Surrogate-model predictions

Within estimated HSE06 hybrid DFT, the O-F pair (O_Zr–F_O) in monoclinic zirconia (P21/c, #14) is found to have a pair binding energy (positive means attraction) for F_O• + O_Zr× -> (F_O–O_Zr)• of 0.63 eV.
The O-Ca pair (O_i–Ca_Al) in alpha-alumina was studied in surrogate HSE06 hybrid DFT (remark: shallow levels aren't counted), where its transition level (3-/-) below Ec equals 3.46 eV.
Co_i migration in zircon-type hafnium silicate (I41/amd, #141) (q=+3) was studied in ML-estimated r2SCAN meta-GGA, where its migration barrier equals 0.84 eV.
A vacancy of O next to interstitial Co in monoclinic HfO2 (P21/c) was studied in surrogate HSE06 hybrid DFT (remark: shallow levels aren't counted), where its donor level (0/+) above Ev equals 4.28 eV.
Within ML-predicted HSE06 hybrid DFT, the Cl-As pair (Cl_i–As_Ga) in wurtzite gallium nitride is found to have a pair binding energy (positive means attraction) for As_Ga•• + Cl_i′ -> (As_Ga–Cl_i)• of 1.42 eV.
Within estimated HSE06 hybrid DFT, the vacancy-C pair (V_O–C_O) in hexagonal lanthanum oxide (P-3m1, #164) (remark: shallow levels aren't counted) is found to have a transition level (2+/4+) above Ev of 2.74 eV.
The vacancy-Ge pair (V_W–Ge_W) in tungstenite (tungsten disulfide) (P63/mmc, #194) was studied in ML-predicted HSE06 hybrid DFT (remark: shallow levels aren't counted), where its acceptor level (-/0) above Ev equals 0.2 eV.
Co_i migration in fluorite-type calcium fluoride (Fm-3m, #225) (q=+3) was studied in estimated HSE06 hybrid DFT, where its migration barrier equals 2.46 eV.
Si migration by the vacancy mechanism in Co (P63/mmc) (hcp, on Co's site, paired with a vacancy of Co) was studied in ML-estimated r2SCAN meta-GGA, where its migration barrier equals 0.81 eV.
Lu_i migration in α-quartz germanium dioxide (P3121, #152) (q=+3) was studied in ML-predicted r2SCAN meta-GGA, where its migration barrier equals 0.63 eV.
Diffusion of the C_N-V_N complex in orthorhombic disilicon dinitride oxide (Cmc21, #36) (q=0) was studied in ML-HSE06 hybrid DFT, where its migration barrier equals 4.72 eV.
The K-Se pair (K_i–Se_O) in quartz (silica) (P3221, #154) was studied in estimated HSE06 hybrid DFT (remark: shallow levels aren't counted), where its double donor level (+/2+) above Ev equals 0.65 eV.
Within ML-r2SCAN meta-GGA, Pt migration by the interstitial mechanism in GaSb (F-43m) (zinc-blende, charge 0) is found to have a migration barrier of 0.48 eV.
Within ML-predicted HSE06 hybrid DFT, the Mg-Ga pair (Mg_Ga–Ga_As) in zinc-blende gallium arsenide (F-43m, #216) (remark: shallow levels aren't counted) is found to have an acceptor level (-/0) below Ec of 0.81 eV.
Within ML-predicted HSE06 hybrid DFT, Nb_i migration in wurtzite beryllium oxide (P63mc, #186) (q=+3) is found to have a migration barrier of 2.14 eV.
The Co-C pair (Co_i–C_N) in wurtzite aluminum nitride (P63mc, #186) was studied in ML-HSE06 hybrid DFT (remark: shallow levels aren't counted), where its donor level (0/+) below Ec equals 3.24 eV.
The C-Be pair (C_O–Be_Ce) in cubic ceria was studied in ML-predicted HSE06 hybrid DFT (remark: shallow levels aren't counted), where its transition level (4+/6+) above Ev equals 0.62 eV.
Within ML-estimated HSE06 hybrid DFT, the Cl-Cl pair (Cl_C–Cl_C) in 3C-silicon carbide (F-43m, #216) is found to have a pair binding energy (positive means attraction) for Cl_C••• + Cl_C••• -> (Cl_C–Cl_C)•••••• of -3.25 eV.
Within ML-HSE06 hybrid DFT, the N-Al pair (N_O–Al_Zn) in wurtzite zinc oxide (P63mc, #186) is found to have a pair binding energy (positive means attraction) for Al_Zn• + N_O× -> (Al_Zn–N_O)• of 0.03 eV.
Within estimated HSE06 hybrid DFT, N on O's site next to Sc on Cu's site in Cu2O (Pn-3m) is found to have a pair binding energy (positive means attraction) for N_O′ + Sc_Cu• -> (N_O–Sc_Cu)× of 0.93 eV.
The N-Zn pair (N_i–Zn_C) in diamond (carbon) was studied in ML-HSE06 hybrid DFT (remark: shallow levels aren't counted), where its double acceptor level (2-/-) below Ec equals 0.42 eV.
The Si-Fe pair (Si_Ga–Fe_In) in InGaZnO4 (IGZO) (P2/m, #10) (ordered mixed crystal) was studied in ML-estimated HSE06 hybrid DFT, where its pair binding energy (positive means attraction) for Fe_In′ + Si_Ga• -> (Fe_In–Si_Ga)× equals 0.38 eV.
The Lu-B pair (Lu_Si–B_Si) in beta-silicon nitride was studied in estimated HSE06 hybrid DFT, where its pair binding energy (positive means attraction) for B_Si× + Lu_Si× -> (B_Si–Lu_Si)× equals 1.27 eV.
The Cl-Zn pair (Cl_i–Zn_La) in rhombohedral perovskite lanthanum aluminate was studied in estimated HSE06 hybrid DFT (remark: shallow levels aren't counted), where its triple donor level (2+/3+) below Ec equals 5.21 eV.
The W-Hf pair (W_B–Hf_B) in BN (boron nitride) (F-43m, #216) was studied in ML-HSE06 hybrid DFT (remark: shallow levels aren't counted), where its donor level (0/+) below Ec equals 1.85 eV.
Sb migration by the vacancy mechanism in Sc2O3 (Ia-3) (bixbyite, on Sc's site, paired with a vacancy of Sc, charge -1) was studied in ML-estimated r2SCAN meta-GGA, where its migration barrier equals 2.94 eV.
Nb on Mo's site next to Sr on Mo's site in 2H-MoS2 (P63/mmc) was studied in ML-predicted HSE06 hybrid DFT, where its pair binding energy (positive means attraction) for neutral defects equals 0.46 eV.
Ga_i migration in rhombohedral lithium tantalate (R3c, #161) (q=+3) was studied in ML-r2SCAN meta-GGA, where its migration barrier equals 1.95 eV.
The S-As pair (S_As–As_B) in c-boron arsenide was studied in surrogate HSE06 hybrid DFT, where its pair binding energy (positive means attraction) for neutral defects equals 1.46 eV.
Within ML-predicted HSE06 hybrid DFT, As on O's site next to a vacancy of O in HfZrO4 (Pc) (an ordered alloy) is found to have a pair binding energy (positive means attraction) for As_O′ + V_O′′ -> (As_O–V_O)′′′ of 0.6 eV.
The W-Be pair (W_Ga–Be_Ga) in β-gallium oxide (C2/m, #12) was studied in ML-HSE06 hybrid DFT (remark: shallow levels aren't counted), where its donor level (0/+) above Ev equals 2.85 eV.
O_i migration in fcc aluminum (Fm-3m, #225) was studied in ML-estimated r2SCAN meta-GGA, where its migration barrier equals 0.91 eV.